{"formula": "Mo2O3(PO4)2", "sg": "P21/m", "xc": "ML-r2SCAN", "remark": "without LO-TO splitting", "highest phonon wavenumber at q = 0 (without LO–TO splitting) [1/cm]": 1251}
{"formula": "ordered RbNa0.5Li0.5CrO4", "sg": "P63", "xc": "ML-r2SCANh", "remark": "without LO-TO splitting", "highest phonon wavenumber at q = 0 (without LO–TO splitting) [1/cm]": 999}
{"formula": "Sr2TaPO6", "sg": "I4/m", "xc": "ML-r2SCAN+U", "remark": "without LO-TO splitting", "highest phonon wavenumber at q = 0 (without LO–TO splitting) [1/cm]": 872}
{"formula": "yttrium oxyorthogermanate", "sg": "C2/c", "xc": "ML-HSE06", "remark": "without LO-TO splitting", "highest phonon wavenumber at q = 0 (without LO–TO splitting) [1/cm]": 843}
{"formula": "vanadium disulfate", "sg": "P1", "xc": "ML-r2SCAN+U", "remark": "without LO-TO splitting", "highest phonon wavenumber at q = 0 (without LO–TO splitting) [1/cm]": 1313}
{"formula": "Mg2Si2As3N", "sg": "C2", "xc": "ML-r2SCAN", "remark": "without LO-TO splitting", "highest phonon wavenumber at q = 0 (without LO–TO splitting) [1/cm]": 667}
{"formula": "CdIn2S3O", "sg": "P42/mmc", "xc": "ML-r2SCAN+rVV10", "remark": "without LO-TO splitting", "highest phonon wavenumber at q = 0 (without LO–TO splitting) [1/cm]": 514}
{"formula": "BaVO3Br", "sg": "Pnma", "xc": "ML-r2SCAN", "remark": "without LO-TO splitting", "highest phonon wavenumber at q = 0 (without LO–TO splitting) [1/cm]": 974}
{"formula": "Cr5B8W15", "sg": "Cmmm", "xc": "ML-r2SCAN", "remark": "without LO-TO splitting", "highest phonon wavenumber at q = 0 (without LO–TO splitting) [1/cm]": 669}
{"formula": "inverse spinel magnesium gallium oxide", "sg": "P4122", "xc": "ML-r2SCAN", "remark": "without LO-TO splitting", "highest phonon wavenumber at q = 0 (without LO–TO splitting) [1/cm]": 728}
{"formula": "CuZn2AlTe4", "sg": "I-42m", "xc": "ML-r2SCANh", "remark": "without LO-TO splitting", "highest phonon wavenumber at q = 0 (without LO–TO splitting) [1/cm]": 309}
{"formula": "Zn10In6Se11S4", "sg": "P41", "xc": "ML-r2SCAN", "remark": "without LO-TO splitting", "highest phonon wavenumber at q = 0 (without LO–TO splitting) [1/cm]": 297}
{"formula": "Li4Ge9O20", "sg": "C2", "xc": "ML-r2SCAN", "remark": "without LO-TO splitting", "highest phonon wavenumber at q = 0 (without LO–TO splitting) [1/cm]": 926}
{"formula": "ScCa2Bi2", "sg": "P-3m1", "xc": "ML-r2SCAN+rVV10", "remark": "without LO-TO splitting", "highest phonon wavenumber at q = 0 (without LO–TO splitting) [1/cm]": 201}
{"formula": "Sc3AsS3", "sg": "P63/m", "xc": "ML-r2SCAN+rVV10", "remark": "without LO-TO splitting", "highest phonon wavenumber at q = 0 (without LO–TO splitting) [1/cm]": 369}
{"formula": "BaAs2F12", "sg": "P-1", "xc": "ML-r2SCAN+rVV10", "remark": "without LO-TO splitting", "highest phonon wavenumber at q = 0 (without LO–TO splitting) [1/cm]": 741}
{"formula": "KVO2(SO4)·3H2O", "sg": "P21", "xc": "ML-r2SCAN", "remark": "without LO-TO splitting", "highest phonon wavenumber at q = 0 (without LO–TO splitting) [1/cm]": 3698}
{"formula": "Er9Al2SCl3O14", "sg": "Pm", "xc": "ML-r2SCAN", "remark": "without LO-TO splitting", "highest phonon wavenumber at q = 0 (without LO–TO splitting) [1/cm]": 810}
{"formula": "KPaAgAuCl10", "sg": "Pmmm", "xc": "ML-r2SCAN+rVV10", "remark": "without LO-TO splitting", "highest phonon wavenumber at q = 0 (without LO–TO splitting) [1/cm]": 363}
{"formula": "KHo2CuPo4", "sg": "Cmcm", "xc": "ML-r2SCAN+rVV10", "remark": "without LO-TO splitting", "highest phonon wavenumber at q = 0 (without LO–TO splitting) [1/cm]": 158}
{"formula": "BaLa4Zr4O15", "sg": "P-3c1", "xc": "ML-r2SCAN", "remark": "without LO-TO splitting", "highest phonon wavenumber at q = 0 (without LO–TO splitting) [1/cm]": 727}
{"formula": "Na3LiSb4Se8", "sg": "P-1", "xc": "ML-HSE06+D3", "remark": "without LO-TO splitting", "highest phonon wavenumber at q = 0 (without LO–TO splitting) [1/cm]": 265}
{"formula": "Al2Te2Se", "sg": "Imm2", "xc": "ML-r2SCAN+rVV10", "remark": "without LO-TO splitting", "highest phonon wavenumber at q = 0 (without LO–TO splitting) [1/cm]": 393}
{"formula": "AgCd2F5", "sg": "P3m1", "xc": "ML-r2SCAN", "remark": "without LO-TO splitting", "highest phonon wavenumber at q = 0 (without LO–TO splitting) [1/cm]": 417}
{"formula": "Pb2OIF", "sg": "Cmme", "xc": "ML-r2SCAN", "remark": "without LO-TO splitting", "highest phonon wavenumber at q = 0 (without LO–TO splitting) [1/cm]": 436}
{"formula": "Rb2NaTl2AgF10", "sg": "P4/mmm", "xc": "ML-r2SCAN", "remark": "without LO-TO splitting", "highest phonon wavenumber at q = 0 (without LO–TO splitting) [1/cm]": 473}
{"formula": "cobalt hexafluoroarsenate", "sg": "P-1", "xc": "ML-r2SCAN+U+rVV10", "remark": "without LO-TO splitting", "highest phonon wavenumber at q = 0 (without LO–TO splitting) [1/cm]": 765}
{"formula": "RbNaZrO3", "sg": "C2/c", "xc": "ML-r2SCANh", "remark": "without LO-TO splitting", "highest phonon wavenumber at q = 0 (without LO–TO splitting) [1/cm]": 725}
{"formula": "Ag2MgGeS4", "sg": "I-42m", "xc": "ML-r2SCAN+rVV10", "remark": "without LO-TO splitting", "highest phonon wavenumber at q = 0 (without LO–TO splitting) [1/cm]": 390}
{"formula": "ordered Mg0.5Zn0.5In2SnN4", "sg": "P1", "xc": "ML-r2SCANh", "remark": "without LO-TO splitting", "highest phonon wavenumber at q = 0 (without LO–TO splitting) [1/cm]": 665}
{"formula": "Ca20Dy3Nb3In4O38", "sg": "P21/c", "xc": "ML-r2SCAN", "remark": "without LO-TO splitting", "highest phonon wavenumber at q = 0 (without LO–TO splitting) [1/cm]": 723}
{"formula": "cadmium gallium sulfide", "sg": "Fd-3m", "xc": "ML-r2SCAN", "remark": "without LO-TO splitting", "highest phonon wavenumber at q = 0 (without LO–TO splitting) [1/cm]": 373}